Neural-network predictions

Crystal; Space group; Method; Result
orthorhombic La2PdV; Cmcm; ML-r2SCAN meta-GGA; interband imaginary permittivity ε″ at 3 eV 11.8
cubic Mn5AuS8; F-43m; ML-r2SCAN meta-GGA; Poisson coefficient 0.410
rhombohedral Y2CoRu3; R-3m; ML-r2SCAN meta-GGA; mean sound velocity vm 2.35 km s⁻¹
triclinic Mn2CrV3(PO4)6; P1; ML-r2SCAN+U shifted to the HSE06 gap; optical absorption coefficient for vertical transitions at a wavelength of 589 nm 0.4 per μm
trigonal Pb2(FeO3)Br; P321; ML-r2SCAN meta-GGA; vib. free energy (200 K) 16.3 meV atom⁻¹
tetragonal Mg2OF2; P42/nmc; ML-r2SCAN meta-GGA; crystal binding energy relative to isolated atoms 5.04 eV/atom
orthorhombic MgZn2Te3; Cmc21; ML-r2SCAN meta-GGA; Poisson coefficient 0.316
tetragonal La3AlS6; P-421c; ML-r2SCAN+rVV10; average volume per atom 24.7 A^3/atom